Estimated by a model fitted to DFT

- I4/mmm Gd2BiO2(001) on Ibam SiS2(110): surrogate r²SCAN+rVV10 (remark: this method failed a lab check: work of separation) interfacial work of separation 1.19 J/m2
- Fd-3m Bi2Ir2O7(111) on C2/m NbSb2(10-1): surrogate r²SCAN+rVV10 interfacial work of separation 1.2 J/m2